{"formula": "BaCo3H2O10Sb2", "sg": "R-3m", "xc": "ML-r²SCAN+U", "Poisson coefficient": 0.325}